Q: What does ML-r2SCAN with HSE06's shift give for amorphous tantalum aluminum lead oxide (Al/(Ta+Al+Pb) = 0.34, Pb/(Ta+Al+Pb) = 0.12) (remark: a learned potential made the glass; this method failed a lab check)?
A: The estimated optical gap E_opt from Tauc extrapolation is 4.6 eV.

Q: What does ML-r2SCAN with HSE06's shift give for amorphous Mg66Zr21Hf13 oxide (remark: a learned potential made the glass; this method failed a lab check)?
A: The estimated optical gap E_opt from Tauc extrapolation is 5.3 eV.

Task: estimate the ML-r2SCAN with HSE06's shift result for a-SiMgLaAlON (29.4 at.% Si, 7 at.% Mg, 3.3 at.% La, 1.7 at.% Al, 29.3 at.% O and 29.3 at.% N) (remark: a learned potential made the glass; this method failed a lab check).
Answer: estimated optical gap E_opt from Tauc extrapolation 5.0 eV

Task: estimate the ML-r2SCAN with HSE06's shift result for amorphous boron sodium silicon oxide (Na/(B+Na+Si) = 0.29, Si/(B+Na+Si) = 0.25) (remark: a learned potential made the glass; this method failed a lab check).
Answer: estimated optical gap E_opt from Tauc extrapolation 6.7 eV

Q: What does ML-r2SCAN with HSE06's shift give for amorphous aluminum calcium silicon oxide (Ca/(Al+Ca+Si) = 0.34, Si/(Al+Ca+Si) = 0.17) (remark: a learned potential made the glass; this method failed a lab check)?
A: The estimated optical gap E_opt from Tauc extrapolation is 5.8 eV.

Q: What does ML-r2SCAN with HSE06's shift give for amorphous hafnium calcium oxide (Ca/(Hf+Ca) = 0.28) (remark: a learned potential made the glass; this method failed a lab check)?
A: The estimated optical gap E_opt from Tauc extrapolation is 5.6 eV.

Task: estimate the ML-r2SCAN with HSE06's shift result for a-Se-Ag-Ga (8 at.% Ag and 6 at.% Ga, balance Se) (remark: a learned potential made the glass; this method failed a lab check).
Answer: estimated optical gap E_opt from Tauc extrapolation 1.0 eV

Q: What does ML-r2SCAN with HSE06's shift give for amorphous tantalum scandium silicon lanthanum oxide (Sc/(Ta+Sc+Si+La) = 0.2, Si/(Ta+Sc+Si+La) = 0.13, La/(Ta+Sc+Si+La) = 0.11) (remark: a learned potential made the glass; this method failed a lab check)?
A: The estimated optical gap E_opt from Tauc extrapolation is 4.9 eV.

Q: What does ML-r2SCAN with HSE06's shift give for amorphous Sc57P23Bi20 oxide (remark: a learned potential made the glass; this method failed a lab check)?
A: The estimated optical gap E_opt from Tauc extrapolation is 4.5 eV.

Q: What does ML-r2SCAN with HSE06's shift give for a-SiYAlON (26.1 at.% Si, 12 at.% Y, 2 at.% Al, 32.9 at.% O and 26.9 at.% N) (remark: a learned potential made the glass; this method failed a lab check)?
A: The estimated optical gap E_opt from Tauc extrapolation is 4.7 eV.

Task: estimate the ML-r2SCAN with HSE06's shift result for amorphous silicon aluminum hafnium oxide (Si₀.₈₆Al₀.₀₇Hf₀.₀₇O₁.₉₆₅) (remark: a learned potential made the glass; this method failed a lab check).
Answer: estimated optical gap E_opt from Tauc extrapolation 6.7 eV

Q: What does ML-r2SCAN with HSE06's shift give for a-Te-Se-Sb-Si (27 at.% Se, 20 at.% Sb and 11 at.% Si, balance Te) (remark: a learned potential made the glass; this method failed a lab check)?
A: The estimated optical gap E_opt from Tauc extrapolation is 1.0 eV.

Q: What does ML-r2SCAN with HSE06's shift give for a-SiSrBaON (31.6 at.% Si, 4.2 at.% Sr, 2.7 at.% Ba, 44.3 at.% O and 17.2 at.% N) (remark: a learned potential made the glass; this method failed a lab check)?
A: The estimated optical gap E_opt from Tauc extrapolation is 5.3 eV.

Task: estimate the ML-r2SCAN with HSE06's shift result for amorphous Au58Co35Mg7 oxide (remark: a learned potential made the glass; this method failed a lab check).
Answer: estimated optical gap E_opt from Tauc extrapolation 3.3 eV

Task: estimate the ML-r2SCAN with HSE06's shift result for a-Cu-Si-Te (30 at.% Si and 6 at.% Te, balance Cu) (remark: a learned potential made the glass; this method failed a lab check).
Answer: estimated optical gap E_opt from Tauc extrapolation 2.3 eV

Task: estimate the ML-r2SCAN with HSE06's shift result for amorphous boron phosphorus strontium oxide (P/(B+P+Sr) = 0.26, Sr/(B+P+Sr) = 0.07) (remark: a learned potential made the glass; this method failed a lab check).
Answer: estimated optical gap E_opt from Tauc extrapolation 7.6 eV

Q: What does ML-r2SCAN with HSE06's shift give for amorphous tellurium boron hafnium oxide (B/(Te+B+Hf) = 0.19, Hf/(Te+B+Hf) = 0.08) (remark: a learned potential made the glass; this method failed a lab check)?
A: The estimated optical gap E_opt from Tauc extrapolation is 3.7 eV.

Q: What does ML-r2SCAN with HSE06's shift give for amorphous Si49Mg29B15Al7 oxide (remark: a learned potential made the glass; this method failed a lab check)?
A: The estimated optical gap E_opt from Tauc extrapolation is 6.4 eV.

Q: What does ML-r2SCAN with HSE06's shift give for amorphous Mg-Ge alloy (9 at.% Ge, balance Mg) (remark: a learned potential made the glass; this method failed a lab check)?
A: The estimated optical gap E_opt from Tauc extrapolation is 2.0 eV.

Task: estimate the ML-r2SCAN with HSE06's shift result for amorphous boron zinc aluminum oxide (B₀.₈Zn₀.₁₇Al₀.₀₃O₁.₄₁₅) (remark: a learned potential made the glass; this method failed a lab check).
Answer: estimated optical gap E_opt from Tauc extrapolation 6.1 eV

Q: What does ML-r2SCAN with HSE06's shift give for amorphous hafnium magnesium oxide (Mg/(Hf+Mg) = 0.39) (remark: a learned potential made the glass; this method failed a lab check)?
A: The estimated optical gap E_opt from Tauc extrapolation is 5.6 eV.

Q: What does ML-r2SCAN with HSE06's shift give for amorphous B62Si38 oxynitride with 21% N (remark: a learned potential made the glass; this method failed a lab check)?
A: The estimated optical gap E_opt from Tauc extrapolation is 5.6 eV.

Q: What does ML-r2SCAN with HSE06's shift give for a-MgBZrAlON (32.2 at.% Mg, 8.1 at.% B, 3.8 at.% Zr, 3.3 at.% Al, 44.2 at.% O and 8.4 at.% N) (remark: a learned potential made the glass; this method failed a lab check)?
A: The estimated optical gap E_opt from Tauc extrapolation is 4.4 eV.

Task: estimate the ML-r2SCAN with HSE06's shift result for amorphous Cu48Y31Zr21 oxide (remark: a learned potential made the glass; this method failed a lab check).
Answer: estimated optical gap E_opt from Tauc extrapolation 4.0 eV